Surrogate-model predictions

With ML-estimated r2SCAN+rVV10, we obtain for P6322 Ni3N(0001) on P21 Te2O5(001) (remark: this method failed a lab check: work of separation) a work of separation of 1.54 J/m^2.